At the ML-r²SCAN level, monoclinic Ba<sub>2</sub>Cu<sub>2</sub>S<sub>5</sub>U [C2/m] shows a predicted band gap with spin-orbit coupling of 0.33 eV. According to ML-r²SCAN, CaLa2Mg4Fe2O [P1] has a hydrostatic bulk modulus of 47 GPa.